- Ca₄SiN₄ (space group P2₁/c): ML-r²SCAN conduction-band effective mass 0.44 m₀